Within ML-r2SCAN, orthorhombic CoV3Zr2 (space group Amm2) is found to have an interband ε2 (1.25 eV) of 48.7.
tetragonal Zr2Ir9W (space group P4/mmm) was studied in ML-r2SCAN, where its interband ε2 (1.25 eV) equals 34.5.
orthorhombic La6GeN4 (space group Cmcm) was studied in ML-r2SCAN, where its interband ε2 (1.25 eV) equals 11.4.
Ca4Rh7In6 (space group Im-3m) was studied in ML-r2SCAN, where its interband ε2 (1.25 eV) equals 28.9.
tetragonal Al3In2Ni (space group P4/mmm) was studied in ML-r2SCAN, where its interband ε2 (1.25 eV) equals 44.9.
orthorhombic Al2TiMg3 (space group Pmc21) was studied in ML-r2SCAN, where its interband ε2 (1.25 eV) equals 44.0.
Within ML-r2SCAN, cubic GeV4Se4S4 (space group F-43m) is found to have an interband ε2 (1.25 eV) of 6.0.
Within ML-r2SCAN, tetragonal In3Pt4ZnLa2 (space group P-4m2) is found to have an interband ε2 (1.25 eV) of 22.0.
orthorhombic Ru5Tl7Zr (space group Imm2) was studied in ML-r2SCAN, where its interband ε2 (1.25 eV) equals 36.8.
orthorhombic Cu2Y2Ge3 (space group Cmcm) was studied in ML-r2SCAN, where its interband ε2 (1.25 eV) equals 20.8.
Within ML-r2SCAN, Zr2Pt9Ge (space group P4/mmm) is found to have an interband ε2 (1.25 eV) of 30.5.
Cr2Cu7Ge4Bi4Pd7 (space group P-6) was studied in ML-r2SCAN, where its interband ε2 (1.25 eV) equals 36.4.